Crystal	Space group	Functional	Modulus of rigidity (G) [GPa]
tetragonal HfFe2AuP	P4/mmm, tetragonal	ML-r2SCAN meta-GGA	68